# Machine-learning estimates for known or invented materials (not simulated directly)

With ML-r²SCAN+U and HSE06, we obtain for FeMoO4 (space group P21/c) a static dielectric constant of 23.3.

Calculations on IrNdC₂ (space group Amm2) with ML-PBEsol yield a bulk modulus of 182 GPa.

Calculations on the Au₂Rh₃AgAl₆(011̄2) surface (space group P3m1) with ML-RPBE yield an adsorption energy of S by RPBE of -1.21 eV.

With ML-r2SCAN, we obtain for AlNiNb (space group F4̄3m) a shear modulus of 94 GPa.